Machine-learning estimates, not calculations

* WC (112̄0)/Nb₃Pt (110): surrogate r2SCAN+rVV10 ideal work of separation (W_sep) 5 J m⁻²